Surrogate-model predictions

[ML-r2SCAN+rVV10] Fd-3m YIr2(100) on C2/c NdNbO4(010) (remark: this method failed a lab check: work of separation): work of separation = 1.78 J/m²
[ML-r2SCAN+rVV10] CoAl(110) on Si-ended Ti3SiC2(0001) (312 MAX structure) (remark: this method has passed no lab check, and failed one on pairs that react): work of separation = 3.77 J/m²
[ML-r2SCAN+rVV10] P4/mmm MnPt(001) on Fm-3m Ca(111): work of separation = 2.8 J/m²
[ML-r2SCAN+rVV10] In (101) (I4/mmm)/Ca (100) (Fm-3m) junction: work of separation = 1.55 J/m²
[ML-r2SCAN+rVV10] P6/mmm YGa2(0001) on Fm-3m Co2MnSn(100): work of separation = 3.68 J/m²
[ML-r2SCAN+rVV10] NbGa3 (001) (I4/mmm)/Th (100) (Fm-3m) junction: work of separation = 2.66 J/m²
[ML-r2SCAN+rVV10] ScSi (010) (Cmcm)/Ba3SnO (110) (Pm-3m) junction: work of separation = 0.68 J/m²
[ML-r2SCAN+rVV10] TbNiSb (110) (F-43m)/BeTe (110) (F-43m) junction: work of separation = 0.95 J/m²
[ML-r2SCAN+rVV10] CuInO2 (11-20) (R-3m)/CuAlO2 (01-12) (R-3m) junction: work of separation = 1.13 J/m²
[ML-r2SCAN+rVV10] Rh (111)/NbC (110) (remark: this method has passed no lab check, and failed one on pairs that react): work of separation = 4.91 J/m²
[ML-r2SCAN+rVV10] Sr3Ti2O7 (001) (I4/mmm)/CdZnTe2 (001) (P-4m2) [zincblende (100)] junction: work of separation = 0.62 J/m²
[ML-r2SCAN+rVV10] Th (100) (Fm-3m)/Si2N2O (010) (Cmc21) junction (remark: this method failed a lab check: work of separation): work of separation = 2.5 J/m²
[ML-r2SCAN+rVV10] ScSi (010) (Cmcm)/YSi2 (103) (I41/amd) junction: work of separation = 1.81 J/m²
[ML-r2SCAN+rVV10] Ti8C5 (0001) (R-3m)/TcP3 (100) (Pnma) junction (remark: this method failed a lab check: work of separation): work of separation = 5 J/m²
[ML-r2SCAN+rVV10] Mg (10-11) (P63/mmc)/SrCuAs (10-10) (P63/mmc) junction (remark: this method failed a lab check: work of separation): work of separation = 1.08 J/m²
[ML-r2SCAN+rVV10] RbTbS2 (10-14) (R-3m)/RbTbSe2 (10-14) (R-3m) junction: work of separation = 1.03 J/m²